Properties predicted by machine learning for known or invented materials (not first-principles results):

a-Ba$_{19}$As$_{29}$Se$_{52}$ (at.%) / ML-r2SCAN+rVV10 (remark: a learned potential made the glass) / density: 4.79 g cm⁻³
a-As$_{19}$Se$_{54}$S$_{27}$ (at.%) / ML-r2SCAN+rVV10 (remark: a learned potential made the glass) / density: 3.72 g cm⁻³
a-Al$_{2}$O$_{3}$–HfO$_{2}$–La$_{2}$O$_{3}$–TiO$_{2}$ (24.8 mol% Al$_{2}$O$_{3}$, 37.2 mol% HfO$_{2}$, 13.1 mol% La$_{2}$O$_{3}$, 24.8 mol% TiO$_{2}$) / ML-r2SCAN+rVV10 (remark: a learned potential made the glass) / density: 5.88 g cm⁻³
a-Al$_{2}$O$_{3}$–GeO$_{2}$–CaO (73.9 mol% Al$_{2}$O$_{3}$, 15.7 mol% GeO$_{2}$, 10.4 mol% CaO) / ML-r2SCAN+rVV10 (remark: a learned potential made the glass) / density: 3.34 g cm⁻³
amorphous Ti61Si14Se25 / ML-r2SCAN+rVV10 (remark: a learned potential made the glass) / density: 4.76 g cm⁻³
amorphous Co69Sn31 oxide / ML-r2SCAN+rVV10 (remark: a learned potential made the glass) / density: 6.07 g cm⁻³
amorphous As25Te75 / ML-r2SCAN+rVV10 (remark: a learned potential made the glass) / density: 5.53 g cm⁻³
a-Ge$_{17}$P$_{8}$Se$_{75}$ (at.%) / ML-r2SCAN+rVV10 (remark: a learned potential made the glass) / density: 4.06 g cm⁻³
a-La$_{2}$O$_{3}$–Al$_{2}$O$_{3}$–PbO (63.1 mol% La$_{2}$O$_{3}$, 17.1 mol% Al$_{2}$O$_{3}$, 19.8 mol% PbO) / ML-r2SCAN+rVV10 (remark: a learned potential made the glass) / density: 6.12 g cm⁻³
a-Co$_{50}$B$_{17}$P$_{33}$ (at.%) / ML-r²SCAN (remark: a learned potential made the glass) / density: 6.46 g cm⁻³
a-ZrO$_{2}$–HfO$_{2}$–Nb$_{2}$O$_{5}$ (76.3 mol% ZrO$_{2}$, 16.1 mol% HfO$_{2}$, 7.5 mol% Nb$_{2}$O$_{5}$) / ML-r2SCAN+rVV10 (remark: a learned potential made the glass) / density: 6.02 g cm⁻³
a-Al$_{0.88}$Mg$_{0.12}$O$_{0.96}$N$_{0.32}$ / ML-r2SCAN+rVV10 (remark: a learned potential made the glass) / density: 3.06 g cm⁻³
amorphous Ir41Ba34Cr25 oxide / ML-r2SCAN+rVV10 (remark: a learned potential made the glass) / density: 6.27 g cm⁻³
a-SiO$_{2}$–Al$_{2}$O$_{3}$–P$_{2}$O$_{5}$ (70.1 mol% SiO$_{2}$, 16.2 mol% Al$_{2}$O$_{3}$, 13.6 mol% P$_{2}$O$_{5}$) / ML-r2SCAN+rVV10 (remark: a learned potential made the glass) / density: 2.33 g cm⁻³
amorphous In63Zn20Ga10Ge7 oxide / ML-r2SCAN+rVV10 (remark: a learned potential made the glass) / density: 6.37 g cm⁻³
a-In$_{24}$W$_{13}$As$_{17}$Te$_{46}$ (at.%) / ML-r2SCAN+rVV10 (remark: a learned potential made the glass) / density: 6.34 g cm⁻³